Predictions of a model fitted to DFT for real and hypothetical materials

* KNb0.5Sb0.5O3/SrTiO3 on SrTiO3(001): an ML model of a dielectric-dependent hybrid with spin–orbit coupling (remark: this method failed a lab check) valence band discontinuity ΔE_v (positive if higher in KNb0.5Sb0.5O3) -0.76 eV
* Fe3Ge4Ir4 (Immm): ML-DFT-r2SCAN plasma frequency 3.19 eV